Estimates, from a fitted model

# ML-estimated elastic stiffness constant C44 [GPa]; ML-estimated thermal conductivity [W/(cm K)]; ML-estimated highest optical mode frequency [cm⁻¹]; ML-estimated Young's modulus [gigapascals]; ML-estimated atomic volume [Å³]
KCl0.55Br0.45 6.0, 0.0339, 150, 21.6, 33
CsYb6Ru6BO23 66, 0.0284, 872, 172, 12.1
PrBi2 20, 0.100, 120, 61, 31
Ta0.98V0.02Si0.83 130, 0.143, 485, 324, 15.2
ScBa2 9, 0.0402, 136, 18.3, 47
Lu2Zr2O7 90, 0.0183, 801, 238, 12.8
Na3RhF6 22, 0.0185, 590, 56, 12.8
Mn10Al2VGeRh2 90, 0.0419, 380, 189, 13.4
Hf0.94Ho0.06Si0.91 (#225) 90, 0.174, 425, 236, 17.4
Rb4BaCr2HgSe10 9, 0.00437, 343, 25.6, 31
Fe0.99Co0.01SiO3 63, 0.0343, 1054, 131, 11.0
Zn0.2Cd1.8Sb2O7 76, 0.0338, 805, 193, 12.2
Cs3Pr2Br9 6.1, 0.00406, 172, 19.7, 37
Nb3Cd (Pm-3n) 26, 0.140, 245, 114, 18.4
NbV2 38, 0.142, 344, 108, 15.3
Mg2IrF8 36, 0.0323, 685, 74, 12.2